Machine-learning estimates, not calculations

* 3C-SiC, vacancy-mediated Sr_Si (V_Si partner) [-2]: ML-predicted r2SCAN migration enthalpy 4.08 eV
* ZrO2, 0 state of Fe(i), tetragonal: ML-estimated r2SCAN migration energy 1.09 eV